Machine-learning estimates, not calculations

According to estimated HSE06, Al on Hf's site next to Sr on Hf's site in monoclinic HfO2 has a binding energy when E_F lies at the host's own trapped hole's level of 0.6 eV.